LiMnO$_4$ (Pnma, no. 62), (100) slab, from the bulk band edges
functional: ML-DFT-HSE06
ionization potential (IP): 9.20 eV

Li$_3$Sr$_2$NbN$_4$ (C2/c, no. 15), (010) slab, from the bulk band edges
functional: ML-DFT-HSE06
ionization potential (IP): 2.86 eV

NiZrWN$_4$ (P2/c, no. 13), (010) slab, from the bulk band edges
functional: ML-DFT-r2SCAN
ionization potential (IP): 5.44 eV

MgCrO$_4$ (Cmcm, no. 63), (110) slab, from the bulk band edges
functional: ML-r2SCAN+U
ionization potential (IP): 9.81 eV

Ga2GeO5 (Cmcm), (010) surface, from the bulk band edges
functional: ML-DFT-HSE06
ionization potential (IP): 9.26 eV

Cs$_3$FeO$_3$ (C2/m, no. 12), (110) slab, from the bulk band edges
functional: ML-r2SCAN+U
ionization potential (IP): 2.33 eV

LaCl$_3$ (P6$_3$/m, no. 176), (11-20) slab, from the bulk band edges
functional: ML-r2SCAN+rVV10
ionization potential (IP): 8.26 eV

CaAsO2I (P21/m), (10-1) surface, from the bulk band edges
functional: ML-DFT-HSE06
ionization potential (IP): 6.30 eV

OTe (Pnma), (001) surface, from the bulk band edges
functional: ML-r2SCAN+rVV10
ionization potential (IP): 4.98 eV

Ra$_2$As$_2$O$_7$ (Pnma, no. 62), (011) slab, from the bulk band edges
functional: ML-DFT-HSE06
ionization potential (IP): 6.45 eV

TlSnBr$_3$ (P2$_1$/c, no. 14), (210) slab, from the bulk band edges
functional: ML-DFT-HSE06
ionization potential (IP): 6.31 eV

In$_2$AlN$_3$ (Cc, no. 9), (010) slab, from the bulk band edges
functional: ML-DFT-r2SCAN
ionization potential (IP): 5.58 eV

AgPtF$_5$ (C2/c, no. 15), (010) slab, from the bulk band edges
functional: ML-DFT-HSE06
ionization potential (IP): 8.31 eV

CaSrSi (Pnma, no. 62), (001) slab, from the bulk band edges
functional: ML-DFT-r2SCAN
ionization potential (IP): 2.47 eV

GeIn$_2$Te$_4$ (R-3m, no. 166), (10-14) slab, from the bulk band edges
functional: ML-r2SCAN+rVV10
ionization potential (IP): 4.97 eV

TiZn$_4$P$_4$N$_2$O$_{21}$ (C2/m, no. 12), (010) slab, from the bulk band edges
functional: ML-DFT-HSE06
ionization potential (IP): 8.92 eV

PdO$_2$ (C2/c, no. 15), (001) slab, from the bulk band edges
functional: ML-DFT-HSE06
ionization potential (IP): 8.27 eV

MgSiO3 (P21/c), (010) surface, from the bulk band edges
functional: ML-DFT-r2SCAN
ionization potential (IP): 7.60 eV

Ta3Ag3Po2Ge5O23 (P-1), (201) surface, from the bulk band edges
functional: ML-DFT-HSE06
ionization potential (IP): 7.27 eV

K4Si2S6·4H2O (P21/c), (010) surface, from the bulk band edges
functional: ML-DFT-HSE06
ionization potential (IP): 5.42 eV

H$_{11}$C$_{12}$BrNO$_3$ (P-1, no. 2), (001) slab, from the bulk band edges
functional: ML-DFT-r2SCAN
ionization potential (IP): 5.39 eV

Rb$_2$PtTe$_2$ (Immm, no. 71), (110) slab, from the bulk band edges
functional: ML-DFT-r2SCAN
ionization potential (IP): 3.52 eV

ZrBr$_4$ (P2/c, no. 13), (100) slab, from the bulk band edges
functional: ML-DFT-HSE06
ionization potential (IP): 7.85 eV

Na7C11S10N11 (Pnma), (100) surface, from the bulk band edges
functional: ML-DFT-HSE06
ionization potential (IP): 6.72 eV

AgAl$_4$O$_7$ (C2/m, no. 12), (20-1) slab, from the bulk band edges
functional: ML-DFT-r2SCAN
ionization potential (IP): 6.97 eV

Na$_2$ZnGeO$_4$ (Pc, no. 7), (010) slab, from the bulk band edges
functional: ML-DFT-HSE06
ionization potential (IP): 6.91 eV

RhSbTe (Pca2$_1$, no. 29), (021) slab, from the bulk band edges
functional: ML-DFT-HSE06
ionization potential (IP): 5.13 eV

Y2TiV2O8(OH) (P21/m), (001) surface, from the bulk band edges
functional: ML-r2SCAN+U
ionization potential (IP): 4.18 eV

CuF$_2$ (Pbcn, no. 60), (010) slab, from the bulk band edges
functional: ML-DFT-r2SCAN
ionization potential (IP): 7.45 eV

CuSc$_2$O$_4$ (P-1, no. 2), (-111) slab, from the bulk band edges
functional: ML-DFT-HSE06
ionization potential (IP): 6.74 eV

NiNb$_2$O$_6$ (P4$_2$/mnm, no. 136), (110) slab, from the bulk band edges
functional: ML-DFT-HSE06
ionization potential (IP): 8.39 eV

CsNdTe$_2$ (R-3m, no. 166), (0001) slab, from the bulk band edges
functional: ML-r2SCAN+rVV10
remark: 4f levels left out
ionization potential (IP): 1.82 eV